Estimates from a network trained on simulations for materials that may not exist (not calculations):

formula & theory & result \\
\hline
cubic KCl(100)/tetragonal BaO$_2$(110) heterojunction, fit 3 & ML-r2SCAN+rVV10 with HSE06 band edges & barrier height for holes going from KCl to BaO$_2$ -2.13 eV \\
defect chalcopyrite ZnIn$_2$Se$_4$(100)/SiO$_2$(001) (P4$_1$2$_1$2) heterojunction & ML-r2SCAN+rVV10 with HSE06 band edges & barrier height for holes going from ZnIn$_2$Se$_4$ to SiO$_2$ 3.11 eV \\
cubic NaCl(100)/tetragonal MgAs$_4$(101) heterojunction & ML-r2SCAN+rVV10 with HSE06 band edges & barrier height for holes going from NaCl to MgAs$_4$ -3.64 eV \\
tetragonal LaCuOS(001)/NaCl-type KH(100) heterojunction & ML-r2SCAN+rVV10 with HSE06 band edges & barrier height for holes going from LaCuOS to KH 1.44 eV \\